Estimates, from a fitted model

For each compound: ML-estimated band-gap energy [electronvolts]; ML-estimated formation energy [eV/atom]; ML-estimated volume per atom [Å^3]; ML-estimated bulk modulus B [GPa]
AsP0.9B0.1Pd is 0.64 -0.39 17.4 116
MgSb4Te7 is 0.46 -0.27 31 37.1
Cs2FeAgCl6 is 1.9 -1.56 27 27.0
CsTb2TaS2O10 is 4.2 -2.67 15.7 58
NaLa(TeO3)2 is 3.9 -2.03 16.1 45.5
In0.97Ga0.03As is 0.43 -0.29 28 59
Er2AlO4F is 6.6 -3.88 12.6 139
RbTiS5P is 1.7 -1.06 25 23.3
LaNdO3 is 5.1 -3.74 16.0 132
Sr0.5Pb0.5BiO2I is 2.5 -1.54 23 42.7
CI2 is 2.5 0.46 32 12.0
Sr2Ca1.5Ba0.5As2O is 1.5 -1.85 26 51
Ba2NaNb3O10 is 3.4 -3.03 14.2 106
La1.2Fe0.8O3 is 2.4 -3.00 12.9 155
Al0.135Ga0.365In0.5P0.85As0.15 is 1.9 -0.45 23 76
C2/m MnC2(ON)2 is 4.7 -0.77 13.0 48.9
P0.01Nb0.99CuZrSe3 is 0.39 -1.02 20 73
I-42d Zn0.95Mg0.05SiSb2 is 1.2 -0.06 27 58
Sn0.59In0.41Te is 0.43 -0.33 31 35.2
CrCl2.5I0.5 is 1.8 -1.29 24 20.0
C2/m K3BaCu7Se0.6S5.4 is 1.5 -0.89 21 44.7
Ga0.86In0.14P is 2.2 -0.49 21 83
BaAlTe3 is 1.6 -1.19 35 24.9
KAlI3 is 3.4 -1.13 40 11.8